# Output of a DFT surrogate for materials that may not exist

ML-r2SCAN+rVV10 with HSE06 band edges run on GaSb(110) (F-43m)/Ba2OTe(001) (P4/nmm) heterojunction, coincidence cell 2 finished: ΔE_v (GaSb relative to Ba2OTe) = 0.81 eV
ML-r2SCAN+rVV10 run on Se2SrZn (Cm), Sr–Zn exchange defect, charge: 0 finished: energy required to interchange two atoms on nearby lattice sites = 1.88 eV